Surrogate-model predictions for real and hypothetical materials (not simulated directly):

[ML-DFT (r2SCAN)] Ag₂AuGe (F4̄3m): E_f = 0.13 eV per atom